β-(Al0.125Ga0.875)2O3/β-Ga2O3 interface grown on β-Al1.25In0.25Ga0.5O3(001) by an ML model of a dielectric-dependent hybrid + SOC (remark: this method failed a lab check) -> VBO (β-Al0.25Ga1.75O3 − β-Ga2O3) 0.0 eV
a-Al0.39La0.24Na0.21Si0.16O1.37 by ML-r2SCAN with HSE06's shift (remark: a learned potential made the glass; this method failed a lab check) -> predicted Tauc gap 5.9 eV
HfZr2Al4GaN9 (I-42d), (110) surface, from the bulk band edges by ML-r²SCAN -> valence band maximum below the vacuum level 5.1 eV
amorphous Si86Ba11Ca3 oxynitride with 43% N by ML-r2SCAN+rVV10 (remark: a learned potential made the glass) -> energy of formation from the elements -2.1 eV per atom